Formula	Symmetry	Theory	Linear spin-splitting coefficient of the conduction band [eV Å]
TlAsMo₂O₈	No. 148	ML-r2SCAN+SOC	0.000